# A fitted model's guesses for known or invented materials (not simulated directly)

[ML-r2SCAN+U] PtCa3O5 (space group Pm, No. 6): estimated band-gap energy = 1.33 eV
[ML-r2SCAN+rVV10] Rh2RuTe6 (space group C2/m, No. 12): estimated band-gap energy = 0.00 eV